ML estimates

Within ML-DFT-r2SCAN, CsBCl3 in P21/c, no. 14 is found to have a formation energy per atom of -1.58 eV atom⁻¹.
Within ML-r2SCAN+rVV10 with HSE06 band edges, P63/mmc Na3P(0001) on Fd-3m ZnCr2O4(100) is found to have a valence band lineup (Na3P measured from ZnCr2O4) of 1.71 eV.
a MgGa2/SiGe(110) Schottky contact was studied in ML-DFT-r2SCAN, where its specific interface energy γi equals 0.69 J m⁻².
Within ML-PBEsol+U, CoAl2O4 spinel is found to have a static k value of 9.2.
A Cl_O center in Li8PbO6 in R-3, no. 148 (in the growth environment that most promotes this defect) was studied in ML-r2SCAN with HSE06 band edges (remark: further charges may be stable), where its midgap formation energy equals 1.73 eV.
Within ML-DFT-r2SCAN, SrVF7 in P21/m, no. 11 is found to have a me* of 18.0 m0.
The (211) surface of YTa3N6 in Ia-3 was studied in an ML model of the study of adsorption in HSE06 (starting from r2SCAN's structures), where its HSE06-calculated hydrogen adsorption energy ΔE_H equals -0.94 eV.
Within an ML model of the study of a defect (r2SCAN+rVV10, against HSE06's band edges), Na on Mg's site in BaMgBiF in P4/nmm (remark: further charges may be stable) is found to have a mid-gap defect formation energy in the most favourable chemical-potential limit of 0.12 eV.